These calculated values have been blurred a little, so none is exact

HfO2 (Pca21), Si-on-Hf substitution in the first coordination shell of one H atom in an interstitial position
functional: approximate HSE06
binding energy (positive if they attract) (between neutral defects): 1.4 eV